Learned estimates of DFT results for possibly hypothetical materials.

Formula, Space group, Functional, Cohesive energy of the solid [eV atom⁻¹]
BeWO4 (beryllium tungstate), No. 15, ML-r²SCAN+rVV10, 6.47
TiCu5Sn, No. 123, ML-r2SCAN, 3.89